formula & space group & system & theory & result \\
\hline
triclinic PbTiLuTmO₇ & P1, triclinic & - & ML-HSE06, on the structure from r2SCAN+rVV10 & high-frequency dielectric constant (HSE06) 4.8 \\
TiAgAl6 & P-6m2 & - & ML-DFT (r2SCAN) & E_form -0.2 eV atom⁻¹ \\
rhombohedral ordered Hf₁.₅Ti₀.₅Mg₂PtRh₃ & R3m, rhombohedral & - & ML-DFT (r2SCAN) & estimated E_gap 0.0 eV \\
orthorhombic CsK₂Ta₃O₁₂B₂ & Amm2, orthorhombic & (010) face & ML-DFT (r2SCAN) & surface energy σ 1.1 J m-2 \\